Mg4HgO5 (11-1) surface [P2/c] by ML-r2SCAN+U => ionization potential 5.17 eV
ZrTe3O8 [Ia-3] by ML-r2SCAN => estimated band gap 3.99 eV